ML estimates for real and hypothetical materials (not simulated directly).

According to an ML model of the study of adsorption in HSE06 (starting from r2SCAN's structures), the (100) surface plane of monoclinic AgZn2Mn (space group #5) has a HSE06 ΔE_ads(H) of 0.0 eV.

According to ML-RPBE, the (100) surface of Zr3TiPd4 (space group Pm-3m) has a DFT (RPBE) adsorption energy for H* of -0.6 eV.

According to an ML model of the study of adsorption in HSE06 (starting from r2SCAN's structures), the (0001) surface plane of rhombohedral W2ScB6 (space group #166) has a HSE06 ΔE_ads(H) of -1.2 eV.

According to an ML model of the study of adsorption in HSE06+D4 (starting from r2SCAN's structures), the (001) surface of TmTeO4H (space group C2/m) has an energy of adsorption of oxygen from D4-corrected HSE06 of 3.3 eV.

At the ML-RPBE level, the (001) surface plane of tetragonal OsSr2O4 (space group #139) shows a DFT (RPBE) adsorption energy for Cl* of -1.2 eV.

At the ML-DFT (r2SCAN) level, the (100) surface of Pd5S2 (space group C2/c) shows a CO adsorption energy using the regularized-restored SCAN (r²SCAN) functional of -1.3 eV.

According to ML-DFT (r2SCAN), the (210) surface plane of orthorhombic Pd2Ge (space group #62) has a COOH adsorption energy using the regularized-restored SCAN (r²SCAN) functional of -0.8 eV.

According to ML-RPBE, the (110) surface plane of cubic Bi6Ca6NiZn4 (space group #229) has a DFT (RPBE) adsorption energy for H* of -0.4 eV.

According to an ML model of the study of adsorption in HSE06 (starting from r2SCAN's structures), the (100) surface plane of cubic ZrC (space group #225) has a HSE06 ΔE_ads(O) of 0.1 eV.

At the ML-RPBE level, the (10-14) surface plane of rhombohedral Os2Fr3O8 (space group #166) shows a DFT (RPBE) adsorption energy for H* of -0.8 eV.

According to an ML model of the study of adsorption in HSE06 (starting from r2SCAN's structures), the (001) surface plane of tetragonal MnCoYBaO5 (space group #99) has an adsorption energy E_ads of H2O calculated with the HSE06 hybrid functional of -0.8 eV.

At the ML model of the study of adsorption in HSE06+D4 (starting from r2SCAN's structures) level, the (100) surface plane of cubic Ga2ZnO4 (space group #227) shows an E_ads of H2O (HSE06+D4) of -1.2 eV.

According to an ML model of the study of adsorption in HSE06 (starting from r2SCAN's structures), the (31-2) surface plane of monoclinic Au2Zr6O (space group #12) has a HSE06 ΔE_ads(H) of -1.3 eV.

According to ML-RPBE, the (112) surface plane of orthorhombic CuCo3Y4 (space group #25) has a DFT (RPBE) adsorption energy for C* of 1.6 eV.

According to an ML model of the study of adsorption in HSE06+D4 (starting from r2SCAN's structures), the (100) surface plane of monoclinic Ga2Au3K2 (space group #14) has an energy of adsorption of hydrogen from D4-corrected HSE06 of -0.2 eV.

At the ML-DFT (r2SCAN) level, the (114) surface plane of tetragonal In3Ni12Zr (space group #123) shows an energy of oxygen adsorption with the regularized-restored SCAN (r²SCAN) functional of -0.9 eV.

According to ML-RPBE, the (201) surface plane of orthorhombic AuSc4Te3 (space group #65) has a DFT (RPBE) adsorption energy for N* of -0.9 eV.

At the ML model of the study of adsorption in HSE06 (starting from r2SCAN's structures) level, the (0001) surface plane of hexagonal NiGe (space group #189) shows a HSE06 ΔE_ads(S) of -1.0 eV.

According to an ML model of the study of adsorption in HSE06+D4 (starting from r2SCAN's structures), the (001) surface plane of monoclinic U2InN4 (space group #10) has an energy of adsorption of hydrogen from D4-corrected HSE06 of -0.2 eV.

At the ML-RPBE level, the (111) surface plane of tetragonal ZnNi14B (space group #139) shows a DFT (RPBE) adsorption energy for H* of -0.5 eV.

At the ML-RPBE level, the (001) surface plane of orthorhombic Bi2Ag2Ca (space group #63) shows a DFT (RPBE) adsorption energy for C* of 4.4 eV.

According to an ML model of the study of adsorption in HSE06+D4 (starting from r2SCAN's structures), the (10-1) surface plane of monoclinic Pd5Li6As (space group #12) has an energy of adsorption of hydrogen from D4-corrected HSE06 of -0.7 eV.

At the ML-DFT (r2SCAN) level, the (10-1) surface plane of monoclinic V2Zn4O9 (space group #4) shows an energy of hydrogen adsorption with the regularized-restored SCAN (r²SCAN) functional of -0.7 eV.

According to ML-DFT (r2SCAN), the (001) surface plane of triclinic Ag4NiTa6C (space group #2) has an energy of chlorine adsorption with the regularized-restored SCAN (r²SCAN) functional of -1.1 eV.